Machine-learning estimates for materials that may not exist

With ML-HSE06 with spin–orbit coupling, we obtain for the GaAs/Hg<sub>x</sub>Cd<sub>1−x</sub>S (x = 0.1875) heterojunction on InP(001) (remark: this method failed a lab check) a hole barrier from the first layer into the second of 1.29 eV.
With ML-HSE06 with spin–orbit coupling, we obtain for the In<sub>0.4375</sub>Al<sub>0.5625</sub>P<sub>0.625</sub>Sb<sub>0.375</sub>/MgS<sub>1−x</sub>Se<sub>x</sub> (x = 0.8125) heterojunction on InP(110) (remark: this method failed a lab check) a hole barrier from the first layer into the second of 2.06 eV.